A fitted model's guesses for materials that may not exist (not calculations):

ML-HSE06 gives interstitial P in In3AlP4 [P-43m] (remark: further charges may be stable) a (1+/0) defect level above the top of the valence band of 1.13 eV.
ML-HSE06 predicts that Mo on V's site in InVO4 [Cmcm] (remark: further charges may be stable) has a (1+/0) defect level above the top of the valence band of 3.91 eV.
ML-r2SCAN with HSE06 band edges gives a Bi vacancy in intermetallic HfCoBi [F-43m] (remark: further charges may be stable) a (1+/0) defect level above the top of the valence band of 0.69 eV.
ML-r2SCAN with HSE06 band edges predicts that Zn on Al's site in InAl7N8 [Cm] (remark: further charges may be stable) has a (1+/0) defect level above the top of the valence band of 0.27 eV.
ML-r2SCAN with HSE06 band edges predicts that Ni incorporated on the Au sublattice in Ca2AuN [No. 166] (remark: further charges may be stable) has a (1+/0) defect level above the top of the valence band of 0.57 eV.
ML-r2SCAN+rVV10 with HSE06 band edges gives a native Te interstitial in cadmium zinc telluride (CdZnTe<sub>2</sub>) [P-4m2] (remark: further charges may be stable) a (1+/0) defect level above the top of the valence band of 0.27 eV.
ML-r2SCAN with HSE06 band edges gives a native Cu interstitial in copper selenide (Cu<sub>2</sub>Se) [P4<sub>3</sub>2<sub>1</sub>2] (remark: further charges may be stable) a (1+/0) defect level above the top of the valence band of 1.32 eV.
ML-HSE06 gives a native In interstitial in B<sub>2</sub>In<sub>4</sub>P<sub>12</sub>Sr<sub>9</sub> [R32] (remark: further charges may be stable) a (1+/0) defect level above the top of the valence band of 1.54 eV.
ML-DD-RSH-CAM predicts that an interstitial H atom in Bi<sub>2</sub>O<sub>2</sub>Se [C2/c] (remark: further charges may be stable) has a (1+/0) defect level above the top of the valence band of 1.68 eV.
ML-r2SCAN+rVV10 with HSE06 band edges predicts that Te incorporated on the Ca sublattice in calcium selenide (CaSe) [Fm-3m] (remark: further charges may be stable) has a (1+/0) defect level above the top of the valence band of 0.85 eV.
ML-r2SCAN with HSE06 band edges predicts that Mn incorporated on the Cu sublattice in barium strontium copper oxide (BaSr<sub>3</sub>Cu<sub>6</sub>O<sub>10</sub>) [Cmmm] (remark: further charges may be stable) has a (1+/0) defect level above the top of the valence band of 1.62 eV.
ML-DD-RSH-CAM predicts that Ho incorporated on the Au sublattice in Au<sub>2</sub>O<sub>10</sub>Se<sub>3</sub> [Cmc2<sub>1</sub>] (remark: further charges may be stable; 4f levels left out) has a (1+/0) defect level above the top of the valence band of 1.19 eV.
ML-HSE06 predicts that Ti incorporated on the N sublattice in barium vanadium nitride (Ba<sub>2</sub>VN<sub>3</sub>) [Cmce] (remark: further charges may be stable) has a (1+/0) defect level above the top of the valence band of 1.53 eV.
ML-r2SCAN with HSE06 band edges gives a C vacancy in beryllium carbide (Be<sub>2</sub>C) [P6<sub>3</sub>mc] (remark: further charges may be stable) a (1+/0) defect level above the top of the valence band of 1.46 eV.
ML-HSE06 gives an interstitial H atom in Mg<sub>2</sub>N<sub>3</sub>Sb [Cmc2<sub>1</sub>] (remark: further charges may be stable) a (1+/0) defect level above the top of the valence band of 2.69 eV.
ML-r2SCAN with HSE06 band edges predicts that vanadium incorporated on the Hf sublattice in hafnium oxide (HfO<sub>2</sub>) [Pnma] (remark: further charges may be stable) has a (1+/0) defect level above the top of the valence band of 1.51 eV.